ML-r2SCAN predicts that the Tl3Mo/SiO2 interface (remark: a learned potential made the glass) has an unrelaxed interfacial separation energy per unit area of 0.1 J m-2.